1. Al$_{5}$As$_{2}$S$_{3}$Sb in Pmm2: ML-r²SCAN estimated E$_{gap}$ 1.55 eV
2. CsTe$_{10}$Ti$_{5}$ in P$\bar{1}$: ML-r2SCAN+rVV10 estimated E$_{gap}$ 0.00 eV